Estimated by a model fitted to DFT

Formula & Symmetry & System & Theory & Remark & (+1/0) level measured from the valence band maximum [eV] \\
\hline
monoclinic HfO2 & P21/c & first-neighbour pair formed by a single B atom replacing Hf and a single O vacancy & estimated HSE06 & shallow levels aren't counted & 4.33 \\